Crystal, Space group, Functional, Remark, Highest phonon wavenumber at q = 0 (without LO–TO splitting) [cm^-1]
CsClO3, P213, ML-r2SCAN, without LO-TO splitting, 997